{"formula": "Na4FeBr6F", "sg": "F-43m", "xc": "ML-r²SCAN+U+rVV10", "energy separation to the next valence band of the same spin [eV]": 0.01}
{"formula": "CoF3Fr", "sg": "Pm-3m, cubic", "xc": "ML-r²SCAN+U and HSE06", "reflectance R (hν < E_g)": 0.056}